Neural-network predictions for possibly hypothetical materials (not calculations):

With ML-HSE06 + spin-orbit coupling, we obtain for GaAs/GaP0.5Sb0.5 on GaP(001) (remark: this method failed a lab check) an electron barrier from the first layer into the second of -0.20 eV.
With ML-HSE06 + spin-orbit coupling, we obtain for InAs/In0.1875Al0.8125As on InAs(110) (remark: this method failed a lab check) an electron barrier from the first layer into the second of 0.79 eV.